Machine-learning estimates, not calculations

Calculations on tetragonal BaNb₇O₉(001) grown on hexagonal manganese antimonide (101̄0) with ML-estimated r²SCAN+rVV10 yield a work of separation of 0.7 J/m². Calculations on a film of calcium(111) on orthorhombic perovskite-type lanthanum scandate (010) with ML-estimated r²SCAN+rVV10 (remark: this method failed a lab check: a work of adhesion's change between two substrates) yield a work of separation of 1.8 J/m². Calculations on orthorhombic SrNbO₃(010) grown on cubic germanium telluride (100) with ML-estimated r²SCAN+rVV10 (remark: this method failed a lab check: work of separation) yield a work of separation of 1.3 J/m². With ML-estimated r²SCAN+rVV10, we obtain for a film of potassium(110) on fluorite-type nickel disilicide (111) (remark: this method has passed no lab check, and failed one on pairs that react) a work of separation of 1.2 J/m². With ML-estimated r²SCAN+rVV10, we obtain for Fm-3m LaSb(100) on P42/mnm IrO2(110) a work of separation of 2.7 J/m². Calculations on hexagonal Pd₂Ge(112̄1) grown on orthorhombic silicon diselenide (100) with ML-estimated r²SCAN+rVV10 (remark: this method failed a lab check: work of separation) yield a work of separation of 0.4 J/m². Calculations on trigonal tantalum hemicarbide (011̄1) grown on anti-ThCr2Si2-type Gd₂BiO₂(001) with ML-estimated r²SCAN+rVV10 yield a work of separation of 2.7 J/m². With ML-estimated r²SCAN+rVV10, we obtain for a film of hafnium(0001) on Al-terminated γ-LiAlO2-type lithium aluminate (101) (remark: this method failed a lab check: a work of adhesion's change between two substrates) a work of separation of 2.4 J/m². Calculations on R-3m NaInS2(10-11) on C2/m In2Ge2O7(010) with ML-estimated r²SCAN+rVV10 yield a work of separation of 0.8 J/m². Calculations on cubic CoGa(111) grown on cubic iridium(111) with ML-estimated r²SCAN+rVV10 yield a work of separation of 4.6 J/m². With ML-estimated r²SCAN+rVV10, we obtain for I4/mcm Ta5Si3(110) on Pnnm CrB4(001) a work of separation of 4.6 J/m². With ML-estimated r²SCAN+rVV10, we obtain for tetragonal Cr₅B₃(001) grown on cubic iridium(100) a work of separation of 7.1 J/m². With ML-estimated r²SCAN+rVV10, we obtain for a film of lanthanum(001) on rock salt-type hafnium carbide (110) (remark: this method has passed no lab check, and failed one on pairs that react) a work of separation of 3.6 J/m². With ML-estimated r²SCAN+rVV10, we obtain for orthorhombic germanium monosulfide (001) grown on cubic yttrium nitride (100) a work of separation of 0.6 J/m². Calculations on orthorhombic indium monosulfide (010) grown on orthorhombic tin monosulfide (100) with ML-estimated r²SCAN+rVV10 yield a work of separation of 0.4 J/m². Calculations on Fm-3m HfN(100) on P-3m1 CaMg2As2(0001) with ML-estimated r²SCAN+rVV10 (remark: this method failed a lab check: work of separation) yield a work of separation of 1 J/m².